Crystal & Space group & Method & Enthalpy of formation [eV atom⁻¹] \\
\hline
S5Si2As2 & Cmce & ML-r2SCAN+rVV10 & -0.41 \\
Bi3In5O12 & Ia-3d & ML-hybrid DFT (HSE06) & -1.34 \\